Within ML-r2SCANh, Cs2CdSiTe2Se2 in Fmm2, no. 42 is found to have a static εr of 7.8.

Within ML-r2SCAN+D3, glassy AsS (atomic ratio As:S = 9:91) (remark: a learned potential made the glass) is found to have a formation energy per atom (ΔEf) of 0.01 eV atom⁻¹.

In vacancy migration in AuInSe2 in I-42m, no. 121 (ion charge: 2, path: the easiest) was studied in ML-HSE06 on a learned potential's paths, where its migration energy ΔEm equals 1.08 eV.

the HfV3 (010) surface in Immm, no. 71 was studied in ML-r2SCAN, where its work function equals 4.38 eV.

MgBr2(0001) on a SrMg2Bi2(0001) substrate, lattice match 2 was studied in ML-r2SCAN+rVV10 with HSE06 band edges, where its barrier height for holes going from MgBr2 to SrMg2Bi2 equals -4.77 eV.

Within ML-r2SCAN with hybrid band edges, Al0.6Ta0.4O1.9/Ga2AsP (remark: a learned potential made the glass; this method failed a lab check) is found to have a conduction band offset (Al0.6Ta0.4O1.9 relative to Ga2AsP) of 1.40 eV.

a largely disordered AlNi/Al2O3 stack, interfacial oxygen 4.5 nm⁻² was studied in ML-r2SCAN (remark: a learned potential made the glass; this method failed a lab check), where its effective metal work function equals 4.14 eV.

Within ML-r2SCAN+rVV10, GeSb2Te4(0001) grown on SnO2(101) (remark: this method failed a lab check) is found to have an interfacial work of separation of 0.43 J m-2.

Ti2VO5 in C2/m was studied in ML-r2SCAN+U+rVV10, where its estimated band gap equals 0.49 eV.

Within ML-DD-RSH-CAM, Zn_Cu in ordered CuGaTe1.5S0.5 in C2, no. 5 (remark: further charges may be stable) is found to have a transition level ε(0/+1) measured from the VBM of 1.69 eV.

Within ML-r2SCAN with HSE06 band edges, V_O in magnesium metagermanate in P-1, no. 2 (at the chemical potential limit most favorable to the defect) (remark: further charges may be stable) is found to have a midgap formation energy of 0.85 eV.

Within ML-r2SCAN+rVV10, hexagonal ZnS(0001)A [4H polytype] grown on InSe(0001) (P-6m2) (remark: this method failed a lab check) is found to have an interfacial work of separation of 0.24 J m-2.

the Fe2Pt2AlW (10-11) surface in P6/mmm, no. 191 was studied in ML-r2SCAN, where its work function equals 4.57 eV.

The (111) surface of AuV2Te6 in C2/m was studied in ML-r2SCAN+rVV10, where its work function equals 4.96 eV.

Within ML-r2SCAN+rVV10, glassy Hf–Ta–Si–O (18.2 at.% Hf, 8 at.% Ta, 5.8 at.% Si and 68 at.% O) (remark: a learned potential made the glass) is found to have a formation energy per atom (E_form) of -3.38 eV atom⁻¹.

Within ML-r2SCAN+rVV10, the ZrN(100)/single-layer GaSe junction is found to have a work per unit area to rigidly separate the interface of 1.21 J m-2.